According to ML-r2SCAN+U, Ba2RuRhO6 (P21/c) has a bulk over shear modulus of 2.36.